## amorphous SiO2/HfO2 with an oxide layer of 75% Ag and 25% Be
ML-r²SCAN results
remark: a learned potential made the glass; this method failed a lab check; the HfO2 is largely crystalline
ΔV_T: -0.816 V

## amorphous SiO2/HfO2 with an oxide layer of 75% Nb and 25% Pb
ML-r²SCAN results
remark: a learned potential made the glass; this method failed a lab check; the HfO2 is largely crystalline
ΔV_T: -0.364 V

## amorphous SiO2/HfO2 interface modified by an oxide layer of 50 at.% B and 50 at.% Ca on a cation basis
ML-r²SCAN results
remark: a learned potential made the glass; this method failed a lab check; the HfO2 is largely crystalline
ΔV_T: -0.605 V

## amorphous SiO2/HfO2 interface modified by an oxide layer of 75 at.% Li and 25 at.% Mg on a cation basis
ML-r²SCAN results
remark: a learned potential made the glass; this method failed a lab check; the HfO2 is largely crystalline
ΔV_T: -0.750 V

## amorphous SiO2/HfO2 interface modified by an oxide layer of 75 at.% Nd and 25 at.% V on a cation basis
ML-r²SCAN results
remark: a learned potential made the glass; this method failed a lab check; the HfO2 is largely crystalline
ΔV_T: -0.436 V

## amorphous SiO2/HfO2 interface modified by an oxide layer of 50 at.% Mg and 50 at.% Yb on a cation basis
ML-r²SCAN results
remark: a learned potential made the glass; this method failed a lab check; the HfO2 is largely crystalline
ΔV_T: -0.306 V

## amorphous SiO2/HfO2 with an oxide layer of 50% Ac and 50% Ge
ML-r²SCAN results
remark: a learned potential made the glass; this method failed a lab check; the HfO2 is largely crystalline
ΔV_T: -0.412 V

## amorphous SiO2/HfO2 interface modified by an oxide layer of 75 at.% Y and 25 at.% Zr on a cation basis
ML-r²SCAN results
remark: a learned potential made the glass; this method failed a lab check; the HfO2 is largely crystalline
ΔV_T: -0.307 V

## amorphous SiO2/HfO2 with an oxide layer of 50% Cs and 50% U
ML-r²SCAN results
remark: a learned potential made the glass; this method failed a lab check; the HfO2 is largely crystalline
ΔV_T: -0.859 V

## amorphous SiO2/HfO2 interface modified by an oxide layer of 50 at.% Be and 50 at.% Gd on a cation basis
ML-r²SCAN results
remark: a learned potential made the glass; this method failed a lab check; the HfO2 is largely crystalline
ΔV_T: -0.230 V

## amorphous SiO2/HfO2 interface modified by an oxide layer of 50 at.% Rb and 50 at.% La on a cation basis
ML-r²SCAN results
remark: a learned potential made the glass; this method failed a lab check; the HfO2 is largely crystalline
ΔV_T: -1.376 V

## amorphous SiO2/HfO2 with an oxide layer of 75% Zr and 25% Dy
ML-r²SCAN results
remark: a learned potential made the glass; this method failed a lab check; the HfO2 is largely crystalline
ΔV_T: -0.156 V

## amorphous SiO2/HfO2 interface modified by an oxide layer of 50 at.% Be and 50 at.% La on a cation basis
ML-r²SCAN results
remark: a learned potential made the glass; this method failed a lab check; the HfO2 is largely crystalline
ΔV_T: -0.354 V

## amorphous SiO2–HfO2 dielectric stack whose mercury oxide interlayer contains 10.9×10¹⁴ cations per square centimetre
ML-r²SCAN results
remark: a learned potential made the glass; this method failed a lab check; the HfO2 is largely crystalline
ΔV_T: -0.661 V

## amorphous SiO2/HfO2 interface modified by an oxide layer of 75 at.% Sr and 25 at.% La on a cation basis
ML-r²SCAN results
remark: a learned potential made the glass; this method failed a lab check; the HfO2 is largely crystalline
ΔV_T: -1.059 V

## amorphous SiO2/HfO2 with an oxide layer of 75% Sn and 25% P
ML-r²SCAN results
remark: a learned potential made the glass; this method failed a lab check; the HfO2 is largely crystalline
ΔV_T: -0.159 V

## amorphous SiO2/HfO2 interface modified by an oxide layer of 50 at.% Mg and 50 at.% V on a cation basis
ML-r²SCAN results
remark: a learned potential made the glass; this method failed a lab check; the HfO2 is largely crystalline
ΔV_T: -0.202 V

## amorphous SiO2/HfO2 interface modified by an oxide layer of 50 at.% Mg and 50 at.% Sr on a cation basis
ML-r²SCAN results
remark: a learned potential made the glass; this method failed a lab check; the HfO2 is largely crystalline
ΔV_T: -0.820 V

## amorphous SiO2/HfO2 interface modified by an oxide layer of 75 at.% W and 25 at.% Lu on a cation basis
ML-r²SCAN results
remark: a learned potential made the glass; this method failed a lab check; the HfO2 is largely crystalline
ΔV_T: -0.123 V

## amorphous SiO2/HfO2 interface modified by an oxide layer of 75 at.% Te and 25 at.% Ra on a cation basis
ML-r²SCAN results
remark: a learned potential made the glass; this method failed a lab check; the HfO2 is largely crystalline
ΔV_T: -1.044 V

## amorphous SiO2/HfO2 stack with a layer of tungsten oxide
ML-r²SCAN results
remark: a learned potential made the glass; this method failed a lab check; the HfO2 is largely crystalline
ΔV_T: -0.222 V

## amorphous SiO2/HfO2 interface modified by an oxide layer of 75 at.% Sm and 25 at.% Hg on a cation basis
ML-r²SCAN results
remark: a learned potential made the glass; this method failed a lab check; the HfO2 is largely crystalline
ΔV_T: -0.720 V

## amorphous SiO2/HfO2 interface modified by an oxide layer of 50 at.% Ba and 50 at.% Sr on a cation basis
ML-r²SCAN results
remark: a learned potential made the glass; this method failed a lab check; the HfO2 is largely crystalline
ΔV_T: -1.289 V

## amorphous SiO2/HfO2 interface modified by an oxide layer of 50 at.% Ho and 50 at.% In on a cation basis
ML-r²SCAN results
remark: a learned potential made the glass; this method failed a lab check; the HfO2 is largely crystalline
ΔV_T: -0.225 V